A fitted model's guesses for real and hypothetical materials (not calculations):

Formula & Symmetry & Functional & Estimated E$_g$ [eV] \\
\hline
Al$_2$Ni$_5$Sc & I422 & ML-r²SCAN & 0.00 \\
Cd$_{12}$S$_8$SeTe$_3$ & Pnma & ML-r2SCAN+rVV10 & 1.10 \\
Al$_6$F$_{27}$RbSi$_2$ & P1 & ML-r²SCAN & 7.62 \\
Ni$_2$S$_{15}$TeZn$_{14}$ & P4/mmm & ML-r²SCAN & 0.24 \\
Au$_4$MnZr & P4/mmm & ML-r²SCAN & 0.00 \\
Li$_2$PtSn & F-43m & ML-r²SCAN & 0.00 \\
Ni3Y8O6N6 & Pmm2 & ML-r²SCAN & 0.05 \\
F$_{20}$In$_3$KNO$_2$Sc$_3$ & P-1 & ML-r²SCAN & 4.03 \\
Ti2Si4Pd3PtW2 & P4/mmm & ML-r²SCAN & 0.00 \\
Br$_5$CsLiY & C2/c & ML-r2SCAN+rVV10 & 4.50 \\
K2NpPuSe4 & P1 & ML-r2SCAN+rVV10 & 0.47 \\
CsP$_2$S$_6$Tl & P2$_1$/c & ML-TASK & 3.34 \\